Estimated by a model fitted to DFT

{"formula": "hafnon, HfSiO4", "case": "As-on-Hf substitution directly beside C occupying one O site", "xc": "ML-predicted HSE06", "remark": "shallow levels aren't counted", "-1/-3 level below the conduction band minimum [eV]": 2.26}
{"formula": "bulk hexagonal BN", "case": "substitutional Mg on the B site with interstitial F as its nearest neighbour", "xc": "ML-predicted HSE06", "remark": "shallow levels aren't counted", "CBM-referenced depth of ε(0/-1) [eV]": 3.52}
{"formula": "SiGe, ordered as zinc blende (the real alloy is random)", "case": "boron in place of one germanium atom paired with a C_i interstitial", "xc": "ML-predicted HSE06", "binding energy for all-neutral constituents [eV]": 1.5}
{"formula": "4H-SiC", "sg": "P63mc", "case": "one Li atom in an interstitial position immediately neighbouring a single F interstitial", "xc": "ML-predicted HSE06", "energy gain upon F_i(-1) + Li_i(+1) → F_i–Li_i(0) [eV]": 1.09}
{"formula": "zinc-blende GaAs", "case": "nearest-neighbour configuration of a single Cu atom replacing Ga and K occupying one Ga site", "xc": "surrogate HSE06", "remark": "shallow levels aren't counted", "transition level below conduction band (-2/-3) [eV]": 0.37}
{"formula": "zinc-blende GaP", "case": "C on P's site next to a vacancy of Ga", "xc": "estimated HSE06", "remark": "shallow levels aren't counted", "ε(-1/-2) − E_V [eV]": 0.92}
{"formula": "SnO", "sg": "P4/nmm", "case": "In on interstitial sites [+1], tetragonal", "xc": "ML-r2SCAN", "energy barrier for diffusion (excluding formation) [eV]": 0.74}
{"formula": "α-Al2O3", "case": "Al_O-Cu_Al complex", "xc": "ML-HSE06", "binding energy (positive if they attract) (Fermi level at the conduction band's bottom) [eV]": 0.03}
{"formula": "α-GaN", "case": "Cl interstitial next to a N_i interstitial", "xc": "ML-predicted HSE06", "binding energy (positive if they attract) (Fermi level at mid-gap) [eV]": 0.82}
{"formula": "zinc-blende InP", "case": "F-on-P substitution in the first coordination shell of substitutional P on the In site", "xc": "surrogate HSE06", "remark": "shallow levels aren't counted", "E(+1/0) − E_VBM [eV]": 1.02}
{"formula": "MgO", "sg": "Fm-3m", "case": "nearest-neighbor pair of interstitial C and Ga at a Mg site", "xc": "ML-predicted HSE06", "energy gain upon Ga_Mg(+1) + C_i(-1) → Ga_Mg–C_i(0) [eV]": 1.19}
{"formula": "fluorite CaF2", "case": "As interstitial with charge -1", "xc": "ML-r2SCAN", "activation energy for migration [eV]": 0.75}
{"formula": "monoclinic ZrO2", "sg": "P21/c", "case": "Ba substituting for Zr with the Li_Zr substitutional defect as its nearest neighbour", "xc": "ML-estimated HSE06", "binding energy associated with Ba_Zr(0) + Li_Zr(0) → Ba_Zr–Li_Zr(0) [eV]": 2.1}
{"formula": "m-HfO2", "case": "single Na atom replacing Hf directly beside interstitial H", "xc": "ML-predicted HSE06", "fixed-charge binding energy for Na_Hf(-1) + H_i(+1) → Na_Hf–H_i(0) [eV]": 0.87}
{"formula": "quartz (SiO2)", "sg": "P3221", "case": "Y on the Si site next to a Si atom at an interstitial site", "xc": "ML-estimated HSE06", "neutral complex dissociation energy [eV]": 4.62}
{"formula": "β-Si3N4", "case": "As-on-N substitution as a nearest neighbour of a single Ta atom replacing Si", "xc": "surrogate HSE06", "binding energy for As_N(+2) + Ta_Si(+1) → As_N–Ta_Si(+3) [eV]": -0.49}
{"formula": "2H-MoS2", "sg": "P63/mmc", "case": "As occupying one S site with substitutional Ta on the Mo site as its nearest neighbour", "xc": "estimated HSE06", "binding energy (positive if they attract) (between neutral defects) [eV]": 0.29}
{"formula": "HfZrO4", "sg": "Pc", "case": "N on O's site next to interstitial Li, an ordered alloy", "xc": "estimated HSE06", "remark": "shallow levels aren't counted", "ε(+6/+4) referenced to the valence band edge [eV]": 1.14}
{"formula": "zinc-blende ZnS", "case": "complex of a Li atom occupying a Zn site and Nb in place of one Zn atom", "xc": "ML-estimated HSE06", "fixed-charge binding energy (q = 0) [eV]": 0.51}
{"formula": "rutile (TiO2)", "case": "complex of Mg on the Ti sublattice and Na at a site normally held by Ti at nearest-neighbour separation", "xc": "ML-HSE06", "reaction energy gain for Mg_Ti(-2) + Na_Ti(-1) → Mg_Ti–Na_Ti(-3) [eV]": 0.12}
{"formula": "zinc-blende GaSb", "case": "Se on Sb's site next to Ti on Ga's site", "xc": "ML-HSE06", "binding energy (positive if they attract) (Se_Sb(+1) + Ti_Ga(+1) + 2 e⁻ → Se_Sb–Ti_Ga(0)) [eV]": 0.28}
{"formula": "diamond", "case": "Cl_C-V_C pair", "xc": "ML-estimated HSE06", "remark": "shallow levels aren't counted", "transition level for +1/0 relative to the VBM [eV]": 2.67}
{"formula": "BAs", "case": "Be_B–V_B pair with charge -4, zinc-blende", "xc": "surrogate r2SCAN", "diffusion barrier [eV]": 3.38}
{"formula": "diamond cubic Si", "sg": "Fd-3m", "case": "P on Si's site next to interstitial C", "xc": "estimated HSE06", "complex binding energy, P_Si(+1) + C_i(-1) + e⁻ → P_Si–C_i(-1) [eV]": 1.11}